Machine-learning estimates, not calculations

Zr(0001) on MnP-type PtSi(011); ML-r2SCAN+rVV10 (remark: this method has passed no lab check, and failed one on pairs that react); work of separation: 4.07 J/m²
Pt2Ge(11-21)/WN(0001) junction; ML-r2SCAN+rVV10; work of separation: 4.58 J/m²
P4132 Ta3Al2C(110) on R-3 CaSnO3(10-14); ML-r2SCAN+rVV10 (remark: this method failed a lab check: work of separation); work of separation: 2.21 J/m²
MnIr(110)/Nb2GaC(0001) junction; ML-r2SCAN+rVV10; work of separation: 5.25 J/m²
BaCu2Se2(001)/SiC(110) (F-43m) junction; ML-r2SCAN+rVV10; work of separation: 1.96 J/m²
Fm-3m Pt(110) on P-3m1 Ho2O2Se(01-11); ML-r2SCAN+rVV10 (remark: this method failed a lab check: work of separation); work of separation: 1.91 J/m²
Al(111)/BaO2(001) junction; ML-r2SCAN+rVV10 (remark: this method failed a lab check: work of separation); work of separation: 3.29 J/m²
Mo(110) on M′-fergusonite-type YTaO4(010); ML-r2SCAN+rVV10 (remark: this method failed a lab check: a work of adhesion's change between two substrates); work of separation: 1.44 J/m²
Ag3Sn(100)/Mo(110) junction; ML-r2SCAN+rVV10; work of separation: 3.19 J/m²
RbLuO2(10-14)/BeSe(110) junction; ML-r2SCAN+rVV10; work of separation: 0.45 J/m²
Ag(100)/YB4(100) junction; ML-r2SCAN+rVV10; work of separation: 1.95 J/m²
RuS2(100)/Cu3NbSe4(100) junction; ML-r2SCAN+rVV10; work of separation: 1.07 J/m²
Sn(100) on C(001) (diamond type); ML-r2SCAN+rVV10 (remark: this method failed its lab check); work of separation: 1.9 J/m²
Ta(110) on Mg-terminated cubic perovskite-type KMgF3(001); ML-r2SCAN+rVV10 (remark: this method failed a lab check: a work of adhesion's change between two substrates); work of separation: 0.61 J/m²
Nb3B4(101)/In(110) junction; ML-r2SCAN+rVV10; work of separation: 2.59 J/m²
NbTe2(10-1)/Ta(100) junction; ML-r2SCAN+rVV10; work of separation: 2.11 J/m²